* cubic Ti<sub>2</sub>CrCo in #225: ML-r2SCAN imaginary part of the dielectric function at 633 nm 26.1
* monoclinic BaGa<sub>3</sub>Sn<sub>2</sub> in #12: ML-r2SCAN imaginary part of the dielectric function at 633 nm 29.4
* orthorhombic La<sub>2</sub>AlVCu<sub>2</sub>Pt<sub>2</sub> in #59: ML-r2SCAN+rVV10 imaginary part of the dielectric function at 633 nm 18.8
* ScZr6Sn6 in P6/mmm: ML-r2SCAN imaginary part of the dielectric function at 633 nm 20.1